Surrogate-model predictions

| Formula | Symmetry | System | Theory | Remark | Result |
|---|---|---|---|---|---|
| wurtzite ZnO | P63mc | Si on Zn's site next to interstitial Cl | surrogate HSE06 | - | pair binding energy (isolated defects minus complex) for Si$_{Zn}$[+2] + Cl$_{i}$[+1] -> (Si$_{Zn}$–Cl$_{i}$)[+3] -1.17 eV |
| GaP | - | Pt$_{i}$ migration, 1+ charge state | ML-predicted r²SCAN | - | migration barrier 0.62 eV |
| 2H-WS$_{2}$ | P6$_{3}$/mmc | copper incorporated on the tungsten sublattice paired with oxygen incorporated on the sulfur sublattice | estimated HSE06 | shallow levels aren't counted | ε(0/−1) − E$_{v}$ 0.21 eV |
| MgO | - | yttrium incorporated on the magnesium sublattice paired with interstitial nickel | surrogate HSE06 | - | pair binding energy (isolated defects minus complex) for neutral defects 0.44 eV |